ML estimates for real and hypothetical materials

ML-r²SCAN+rVV10 run on Cd6ClI3SSb4Tl4 (Fm-3m) finished: modulus of rigidity (G) = 14 GPa
ML-RPBE run on RhIn (Pm-3m), (110) surface finished: H adsorption energy (RPBE) = -0.2 eV
ML-r2SCAN meta-GGA run on O3PbZn (10-14) (R3c) finished: VBM depth below vacuum = 6.8 eV
ML-HSE06+SOC run on Hg0.6875Zn0.3125Te/MgSe0.25Te0.75 on MgSe0.125Te0.875(110) (remark: this method failed a lab check) finished: valence band step from MgSe0.25Te0.75 to Hg0.6875Zn0.3125Te = 1.1 eV
ML-r²SCAN+rVV10 with HSE06 band edges run on I41md NbP(001) on P-1 HfZrO4(101) [baddeleyite (-101)] (remark: this method failed a lab check) finished: Schottky barrier height for electrons = 1.1 eV
ML-r2SCAN meta-GGA run on MnTa5Y6 (131) (C2/m) finished: ΔE_ads(CO) at the r²SCAN level = -3.4 eV
ML-r²SCAN+rVV10 run on K3LaS6Sc2 (C2/m) finished: hole effective mass m_p* = 1.0 mₑ
ML-r2SCAN meta-GGA run on AlCuTi2 (P4/mmm) finished: bulk modulus K = 127 GPa